Calculated results with some random noise added

2H-WSe2 [P63/mmc], Re on W's site next to a vacancy of Se / approximate DFT-HSE06 / (0/1−) defect level above the top of the valence band 1.03 eV
GaN, Zn_Ga–B_Ga center / approximate DFT-HSE06 / binding energy of the complex (energy cost of separating the pair) for B_Ga^{0} + Zn_Ga^{1-} → (B_Ga–Zn_Ga)^{1-} 0.46 eV
AlN, N_i center / approximate DFT-HSE06 / (1−/3−) defect level above the top of the valence band 5.08 eV
GaSb, He hopping between interstitial positions, neutral charge state / approximate DFT-r2SCAN / migration barrier for 3D percolation 0.1 eV
corundum (Al2O3), Ga_Al–F_O center / approximate DFT-HSE06 / binding energy of the complex (energy cost of separating the pair) for neutral pair from neutral constituents 1.21 eV
cubic Y2O3 [Ia-3], Si on Y's site next to Si on Y's site / approximate DFT-HSE06 / (3+/2+) defect level above the top of the valence band 0.72 eV
alpha-quartz SiO2 [No. 154], Hf_Si–Hf_Si center / approximate DFT-HSE06 / (1+/0) defect level above the top of the valence band 1.23 eV
beta-Si3N4 [P63/m], vacancy of N next to interstitial H / approximate DFT-HSE06 (remark: the host may rearrange around v_N–H_i(0)) / (2+/0) defect level above the top of the valence band 1.34 eV
GaAs, S_As–Cu_Ga center / approximate DFT-HSE06 / binding energy of the complex (energy cost of separating the pair) for Cu_Ga^{1-} + S_As^{1+} → (Cu_Ga–S_As)^{0} 1.03 eV
Si, Zn_Si–Ge_Si center / approximate DFT-HSE06 / (1−/2−) defect level above the top of the valence band 0.51 eV
Ge, Li_i–Ga_Ge center / approximate DFT-HSE06 / binding energy of the complex (energy cost of separating the pair) for EF = Ev + Eg/2 0.49 eV
monoclinic HfO2 [No. 14], Lu_Hf–F_O center / approximate DFT-HSE06 / binding energy of the complex (energy cost of separating the pair) for n-type limit, EF = Ec 0.34 eV
hexagonal La2O3, Sb hopping between interstitial positions, 5+ charge state / approximate DFT-r2SCAN / migration energy barrier Em parallel to the (0 0 1) plane 2.09 eV
CaF2 [Fm-3m], vanadium migration by the interstitial mechanism, fluorite-type, charge +3, unpaired electrons: 2 / approximate DFT-r2SCAN (remark: r2SCAN's barrier changed by -0.44 eV from the smaller supercell to the larger, so it may not be converged in the cell's size) / migration barrier for 3D percolation 2.42 eV
cuprite Cu2O, V_O–N_O center / approximate DFT-HSE06 / binding energy of the complex (energy cost of separating the pair) for N_O^{1-} + V_O^{0} → (N_O–V_O)^{1-} 0.19 eV
ordered crystalline InGaZnO4, Zr hopping between interstitial positions, 4+ charge state / approximate DFT-HSE06 (remark: In r2SCAN a form with the displaced host atom further from the guest, or the host further rearranged, lies up to 0.9 eV below the lowest compact form) / E_mig along [0 1 0] 1.5 eV
Cu, diffusion of Cu-site Ni via Cu vacancies / approximate DFT-r2SCAN / migration barrier for 3D percolation 1.33 eV
ZnO, diffusion of O-site F via O vacancies, 1+ charge state / approximate DFT-r2SCAN / migration energy barrier Em parallel to the (0 0 1) plane 2.42 eV
4H-SiC [No. 186], P_C–Cl_C center / approximate DFT-HSE06 / binding energy of the complex (energy cost of separating the pair) for Cl_C^{1-} + P_C^{1+} → (Cl_C–P_C)^{0} 0.1 eV
cubic BAs [No. 216], As_B–As_B center / approximate DFT-HSE06 / binding energy of the complex (energy cost of separating the pair) for neutral pair from neutral constituents 0.89 eV
diamond-cubic C, Fe hopping between interstitial positions, neutral charge state, unpaired electrons: 2 / approximate DFT-HSE06 / migration barrier for 3D percolation 0.78 eV
hafnon (HfSiO4), Ti_Hf–P_Si center / approximate DFT-HSE06 (remark: P_Si–Ti_Hf(-5) may not be converged) / (3−/5−) defect level above the top of the valence band 7.43 eV
hexagonal BN, Mg hopping between interstitial positions, 2+ charge state / approximate DFT-r2SCAN / migration energy barrier Em parallel to the (0 0 1) plane 0.93 eV
molybdenite (MoS2) [No. 194], V_Mo–P_S center / approximate DFT-HSE06 (remark: P_S–v_Mo(0) can rearrange into a lower defect; P_S–v_Mo(-1) can rearrange into a lower defect; P_S–v_Mo can rearrange into a lower defect) / (0/1−) defect level above the top of the valence band 0.38 eV
beta-Ga2O3, V_O–Be_Ga center / approximate DFT-HSE06 / binding energy of the complex (energy cost of separating the pair) for neutral pair from neutral constituents 2 eV
wurtzite BeO, V_Be center / approximate DFT-HSE06 / (1−/2−) defect level above the top of the valence band 2.45 eV
antiferrodistortive SrTiO3, Mg_Ti–F_O center / approximate DFT-HSE06 (remark: sensitive to the host's soft mode; the perfect host can distort, which the reference lacks) / binding energy of the complex (energy cost of separating the pair) for F_O^{1+} + Mg_Ti^{2-} → (F_O–Mg_Ti)^{1-} 0.23 eV
tetragonal SnO, B hopping between interstitial positions, 1+ charge state / approximate DFT-HSE06 (remark: r2SCAN's barrier changed by +0.57 eV from the smaller supercell to the larger, so it may not be converged in the cell's size) / migration energy barrier Em parallel to the (0 0 1) plane 1.38 eV
CuAu-type In0.5Ga0.5As, V_In–Be_Ga center, an ordered alloy / approximate DFT-HSE06 (remark: Be_Ga–v_In(0) can rearrange into a lower defect; the host may rearrange around Be_Ga–v_In(0); Be_Ga–v_In can rearrange into a lower defect) / (0/2−) defect level above the top of the valence band 0.83 eV
monoclinic ZrO2, Y_Zr–Mg_Zr center / approximate DFT-HSE06 / binding energy of the complex (energy cost of separating the pair) for EF = Ev + Eg/2 -0.24 eV
rhombohedral YOF, Hf hopping between interstitial positions, 4+ charge state / approximate DFT-r2SCAN (remark: r2SCAN's barrier changed by +0.34 eV from the smaller supercell to the larger, so it may not be converged in the cell's size; In r2SCAN the search met a form with two or more host atoms on other elements' sites, 3.1 eV under the path's top; The lowest form's or the saddle's largest moves, in the smaller cell and then in HSE06, add up to over 0.8 Å, so HSE06's value is less sure) / migration energy barrier Em parallel to the (0 0 1) plane 3.41 eV
zinc-blende GaP [F-43m], Mg on Ga's site next to a vacancy of Ga / approximate DFT-HSE06 (remark: Mg_Ga–v_Ga can rearrange into a lower defect) / (2−/3−) defect level below the bottom of the conduction band 0.81 eV